Q: What does ML-r2SCAN meta-GGA give for PtHf₁₅Ge₁₆ (#8)?
A: The interband ε2 (0.5 eV) is 75.

Q: What does ML-r2SCAN meta-GGA give for IrNbHf₂ (#123)?
A: The interband ε2 (0.5 eV) is 80.